compound & symmetry & system & method & remark & result \\
\hline
Sn3WC4 & P63/mmc & (10-12) surface & ML-DFT-PBEsol & - & electron work function 4.47 eV \\
Ti3TaO2N2 & R-3m & (10-17) surface & ML-DFT-r2SCAN & - & r2SCAN E$_{ad}$(H$_{2}$O) -0.92 eV \\
junction between lanthanum scandate and SrHf$_{0.5}$Ti$_{0.5}$O$_{3}$, (001) orientation, at the in-plane lattice constant of SrTiO$_{3}$ & - & - & an ML model of a dielectric-dependent hybrid+SOC & this method failed a lab check & valence-band edge of LaScO$_{3}$ above that of SrHf$_{0.5}$Ti$_{0.5}$O$_{3}$ 0.29 eV \\
amorphous Fe37Si35B28 oxide & - & - & ML-r²SCAN+rVV10 & a learned potential made the glass & mass density 2.92 g/cm³ \\
Sr$_{16}$HgPb$_{7}$O$_{24}$ & #65 & - & ML-DFT-HSE06 & - & ΔE$_{f}$ -2.16 eV atom⁻¹ \\
Nb$_{5}$VO$_{15}$ & #2 & - & ML-r²SCANh & - & ion-clamped dielectric constant 4.97 \\
CdGe15F32 & R-3m & - & ML-DFT-r2SCAN & - & m$_{e}$* 1.55 m_0 \\
neodymium oxide (0001) (P-3m1) grown on titanium dioxide (100) (P4$_{2}$/mnm) & - & - & ML-r²SCAN+rVV10 with HSE06 band edges & 4f levels left out & valence-band edge of Nd$_{2}$O$_{3}$ above that of TiO$_{2}$ 0.22 eV \\
Sr$_{2}$Ge$_{4}$TeO$_{12}$(100) & #125 & from the bulk band edges & ML-DFT-HSE06 & - & ionization potential (IP) 7.81 eV \\
La$_{3}$Au$_{4}$Al$_{4}$ & #71 & - & ML-DFT-r2SCAN & - & bulk modulus B$_{0}$ 88 GPa \\
TeAl & #221 & - & ML-DFT-r2SCAN & - & elastic shear modulus 16.4 GPa \\
monolayer TiS3 on Pt3Sn(111) & - & - & ML-r²SCAN+rVV10 with HSE06 band edges & this method failed a lab check & E$_{c}$ − E$_{F}$ at the interface 0.21 eV \\
amorphous Zn56Co25Si19 oxide & - & - & ML-DFT-r2SCAN & a learned potential made the glass & dielectric constant κ (static) 10.8 \\
ZrGe$_{4}$W$_{3}$ & #115 & - & ML-DFT (LDA) & - & bulk modulus B$_{0}$ 213 GPa \\
In4SnS7 & C2/c & - & ML-DFT-HSE06 & - & predicted VBM–CBM gap 2.04 eV \\
junction between In$_{0.125}$Al$_{0.1875}$Ga$_{0.6875}$As and Al$_{0.5}$Ga$_{0.5}$As$_{0.125}$Sb$_{0.875}$, (110) orientation, at the in-plane lattice constant of GaAs & - & - & ML-HSE06+SOC & this method failed a lab check & valence-band edge of In$_{0.125}$Al$_{0.1875}$Ga$_{0.6875}$As above that of Al$_{0.5}$Ga$_{0.5}$As$_{0.125}$Sb$_{0.875}$ -0.91 eV \\
Zr$_{4}$SiN$_{3}$ & #194 & - & ML-r²SCAN, quasi-harmonic to first order & - & mean linear thermal expansion coefficient at 300 K from r2SCAN 7.7 ppm/K \\
ZnTe/Cd0.5625Mg0.4375Te on CdTe(001) & - & - & ML-HSE06+SOC & this method failed a lab check & conduction-band edge of Cd$_{0.5625}$Mg$_{0.4375}$Te above that of ZnTe 0.03 eV \\
junction between In$_{0.4375}$Al$_{0.5}$Ga$_{0.0625}$As and GaAs$_{0.5}$Sb$_{0.5}$, (001) orientation, at the in-plane lattice constant of InP & - & - & ML-HSE06+SOC & this method failed a lab check & valence-band edge of In$_{0.4375}$Al$_{0.5}$Ga$_{0.0625}$As above that of GaAs$_{0.5}$Sb$_{0.5}$ -0.66 eV \\
Sc$_{2}$GaN$_{3}$ & #156 & - & ML-DFT-r2SCAN & - & bulk modulus B$_{0}$ 193 GPa \\
Nb$_{2}$ZnN(10-11) & #194 & - & ML-DFT-r2SCAN & - & electron work function 4.02 eV \\
melt-quenched amorphous Fe-Nb-Co-P (13 at.% Nb, 12 at.% Co and 5 at.% P, balance Fe) & - & - & ML-DFT-r2SCAN & a learned potential made the glass; the modulus is about 15% above a fully relaxed glass's & modulus of elasticity 147 GPa \\
junction between Ba$_{0.5}$Pb$_{0.5}$Hf$_{0.25}$Ti$_{0.75}$O$_{3}$ and barium zirconate, (001) orientation, at the in-plane lattice constant of BiSc$_{0.75}$In$_{0.25}$O$_{3}$ & - & - & an ML model of a dielectric-dependent hybrid+SOC & this method failed a lab check & conduction-band edge of BaZrO$_{3}$ above that of Ba$_{0.5}$Pb$_{0.5}$Hf$_{0.25}$Ti$_{0.75}$O$_{3}$ 1.57 eV \\
N$_{16}$H$_{14}$Se$_{4}$ & #19 & - & ML-r²SCAN+rVV10 & - & m$_{e}$* 5.1 m_0 \\